Estimates from a network trained on simulations for materials that may not exist

ML-r²SCAN run on BaLi2Be3ZnGeS8 (space group I-42m) (remark: without LO-TO splitting) finished: maximum zone-center phonon frequency (no LO-TO splitting) = 557 cm⁻¹
ML-r²SCAN run on CaNbVO6 (space group P-31c), temperature: 300 K finished: isotopically pure κ_ph = 2.9 W/m·K
an ML model of a learned potential run on amorphous Ge70Al20La10 oxide finished: ρ_mass = 3.7 g/cm³
ML-HSE06 + spin-orbit coupling run on GaAs/Si on Ge(001) (remark: this method failed a lab check) finished: conduction band discontinuity ΔE_c (positive if higher in Si) = -0.7 eV
ML-r2SCAN+rVV10 run on boron-carbon-nitrogen glass (32 at.% B, 40 at.% C and 28 at.% N, density 3.587 g/cm³) (remark: a learned potential made the glass) finished: Young's modulus of elasticity = 705 GPa
ML-r²SCAN run on Ba3Al2WO9 (space group P-3m1) finished: electronic dielectric constant = 4.4
ML-r²SCAN run on Cd2SeTe(001)/Hf5Si3 interface finished: areal energy density of the interface = 0.1 J/m^2
ML-r2SCAN with HSE06's shift run on Li-doped SiO2 glass (18 cation % Li) (remark: a learned potential made the glass; this method failed a lab check) finished: predicted E_g (Tauc) = 7.3 eV
ML-r²SCAN run on GaRhS3(112) slab (space group Pnma) finished: ionisation energy = 5.8 eV
ML-r²SCAN run on Li3Zr17In12Te12Ir4 (space group P1) finished: unscreened plasma frequency = 1.5 eV
ML-r²SCAN run on KMn8O16 (space group P4/n) finished: electrical resistivity at 300 K = 105 μΩ·cm
ML-r2SCAN, quasi-harmonic to first order run on Mn4Co3 (space group R-3m) finished: mean linear thermal expansion coefficient at 300 K from r2SCAN = 12 ×10⁻⁶ K⁻¹
ML-r2SCAN+rVV10 run on InSbO3(201) slab (space group P21) finished: surface formation energy = 0.7 J/m^2
ML-r²SCAN run on NpOBr (space group R-3m) finished: lattice contribution to the thermal conductivity at 300 K (directional average, single isotope per element, r2SCAN + BTE) = 6 W/m·K
ML-r2SCAN+rVV10 with HSE06 band edges run on Pb(001) on a rutile-type TiO2(110) substrate finished: φ_Bn = 0.5 eV
ML-r²SCAN run on Zr6Ir7Ga16 (space group Fm-3m), neutral Ga vacancy, Ga-rich finished: defect formation enthalpy ΔH_f = 0.9 eV
ML-r2SCAN+rVV10 with HSE06 band edges run on zinc-blende MgTe, Mg-site Sc, growth conditions giving the lowest defect formation energy (remark: further charges may be stable) finished: defect formation energy with E_F halfway between the VBM and CBM = 0.6 eV
ML-r2SCAN+rVV10 with HSE06 band edges run on MoO3(100) covered by Ta2AlC(0001) (remark: this method failed a lab check) finished: φ_Bn = 0.2 eV
ML-r²SCAN run on a-SiO2/(B,Ge)O_x/a-HfO2 (B:Ge = 75:25 in the interlayer) (remark: a learned potential made the glass; this method failed a lab check; the HfO2 is largely crystalline) finished: ΔVt = -0.15 V
ML-r²SCAN run on Ti2Ni3Al3 (space group Pmmm) finished: K_0 = 153 GPa
an ML model of the study of adsorption in HSE06 (starting from r2SCAN's structures) run on Ba8Ga2SbTe2P7(10-1) slab (space group P-1) finished: E_ads(S) from HSE06 = -1.0 eV
an ML model of the study of a defect (r2SCAN, against HSE06's band edges, with one trapped carrier's self-interaction removed) run on Y2Mo3O12 (space group Pba2), La on Y's site (remark: further charges may be stable) finished: formation energy of the defect with the Fermi level at mid-gap, under growth conditions that favour it = 0.3 eV
ML-r²SCAN run on Y-Si-Mg-O glass (cation ratio Y:Si:Mg = 56:28:16) (remark: a learned potential made the glass) finished: formation energy per atom (ΔE_f) = -3.4 eV/atom
ML-HSE06 + spin-orbit coupling run on Al0.8125Ga0.1875As/InAs on GaAs(001) (remark: this method failed a lab check) finished: valence band discontinuity ΔE_v (positive if higher in Al0.8125Ga0.1875As) = -0.8 eV
ML-r²SCAN run on a-SiO2/(Cs,In)O_x/a-HfO2 (Cs:In = 50:50 in the interlayer) (remark: a learned potential made the glass; this method failed a lab check; the HfO2 is largely crystalline) finished: ΔVt = -1.26 V
ML-r²SCAN run on Ca2AlRhO5(110) slab (space group Cmc21), from the bulk band edges finished: ionisation energy = 4.3 eV
ML-r2SCAN+rVV10 with HSE06 band edges run on GaP(100) covered by Ta2C(01-11), fit 2 (remark: this method failed a lab check) finished: φ_Bn = 1.4 eV
ML-r²SCAN run on InAl2CrSe6 (space group C2/c) finished: ion-clamped dielectric constant (r²SCAN) = 9
ML-r²SCAN run on amorphous W58In42 oxide (remark: a learned potential made the glass) finished: static dielectric constant = 12
ML-r²SCAN run on BaFeTe2O7 (space group Ama2), neutral O vacancy, at the O-rich extreme finished: defect formation enthalpy ΔH_f = 2.2 eV
ML-r²SCAN run on InAs(110)/ScPt3 interface finished: areal energy density of the interface = 0.7 J/m^2
ML-r2SCAN+rVV10 run on Zn32.3Mg10.9La6.5O44.7N5.5 glass (remark: a learned potential made the glass) finished: formation energy per atom (E_form) = -2.0 eV/atom